Machine-learning estimates, not calculations

ML-HSE gives Li on Al's site next to Sn on Al's site in α-Al2O3 [R-3c] a pairing energy for n-type limit, EF = Ec (isolated defects minus complex) of -0.57 eV.